Estimates, from a fitted model

For each compound: ML-estimated band gap energy [electron volts]; ML-estimated formation enthalpy [eV/atom]; ML-estimated characteristic Debye temperature [K]; ML-estimated heat conductivity [W/(m K)]; ML-estimated bulk modulus K [GPa]
In₀.₇₂Ga₁.₂₈HgSe₄ | 1.8, -0.59, 192, 1.0, 37.6
Ta₀.₀₅Ti₀.₉₅S₂ | 0.71, -1.44, 324, 4.9, 46.0
RbBa2Ta3O10 | 3.6, -3.16, 356, 1.8, 96
CuAl₀.₁Ga₀.₉Te₂ | 1.4, -0.37, 227, 4.6, 52
Ga₄CdAs₄Se | 1.3, -0.46, 290, 5.6, 70
Cd₄Al₅RbSe₁₂ | 2.6, -0.99, 203, 1.0, 32.5
Ni(HS)2 | 1.8, -0.33, 311, 5.0, 29.8
RbGaCoSe3 | 1.5, -0.86, 179, 1.3, 24.4
Ba2GaLuTe5 | 1.1, -1.44, 170, 0.67, 33.1
AgGaEuS₃ | 2.3, -1.26, 233, 1.0, 48.8
Ge₀.₀₃₀₃Sn₀.₉₇₉₇In₀.₀₁Ga₀.₀₁Te | 0.27, -0.29, 193, 1.9, 36.4
Ga₀.₁SnP₀.₉ | 0.79, -0.17, 282, 8, 57
AlYBa₂Te₅ | 1.5, -1.53, 179, 0.64, 32.3
Cu₀.₀₄Ag₁.₉₆ZnSnTe₄ | 0.76, -0.25, 173, 1.1, 39.8
Cu₁.₈₄Mo₀.₁₆GeTe₃ | 0.47, -0.14, 203, 1.9, 45.2
Ba₀.₄ScCuSn₀.₆S₃ | 1.5, -1.42, 305, 1.0, 62
Cs₃Sb₀.₅₇Bi₁.₄₃Cl₉ | 2.9, -1.61, 146, 0.30, 14.5
K0.4H1.6Ti6O13 | 3.3, -2.99, 554, 2.6, 134
NaGeSe2 (P-1) | 2.1, -0.75, 196, 1.3, 25.3
NaSeO₄ | 4.3, -1.10, 290, 2.1, 26.6
Hg₅Ga₂V₂O₁₃ | 2.8, -1.50, 251, 1.4, 84
LaTi₂O₅ (C2/c) | 0.72, -3.47, 505, 2.0, 141
Ca₆O₅S | 5.3, -3.13, 551, 10, 95
LiMnB₀.₉₄Tb₀.₀₆O₃ | 4.3, -2.48, 550, 2.9, 101